Estimates, from a fitted model

For each compound: ML-estimated energy of formation [eV per atom]; ML-estimated highest phonon frequency [cm⁻¹]; ML-estimated shear modulus μ [gigapascals]
Ca-V compound CaV₂ = 0.13 291 25.7
sodium neodymium oxide Na₄NdO₅ = -2.03 649 35.1
zirconium fluoride Zr₂F₆ = -3.64 578 26.8
Co0.92Ca0.08Sb2.92 = -0.18 266 59
cubic H₂Pt (Fm3̄m) = 0.07 1232 36.3
BiSCl₀.₉₅I₀.₀₅ = -0.69 311 14.7
CsReS4 = -0.72 515 6.7
TlSb₂F₇ = -2.28 538 10.8
Ba2Sb2Se5 = -1.18 215 17.8
silver sulfide Ag₂S₃ = -0.08 445 10.9
K₁₂SN₂O₁₂ = -1.51 1068 10.1
cesium lutetium silver fluoride Cs₂LuAgF₆ = -3.17 477 18.7
K₂O₁₅Os₆Zn₂ = -1.29 742 50
MnIn = -0.02 188 38.9
manganese trichloride = -1.28 371 9.8
tetragonal CaF₈Li₂Zr (I4̄) = -3.83 539 31.9
CuGa = -0.13 250 49.2
Cr₂O₁₅Rb₄Ru₂Sr₃ = -2.14 848 24.8
Cs₃K₄WN₃O₁₄ = -1.46 1370 9.6
tellurium dibromide = -0.32 221 7.5
cesium lithium erbium chloride Cs₇Li₃Er₃Cl₁₉ = -2.49 282 11.8
LiBrO3 = -0.74 823 19.4
Ag3PS3 = -0.23 500 8.6
Li₂SiRu = -0.43 533 48.9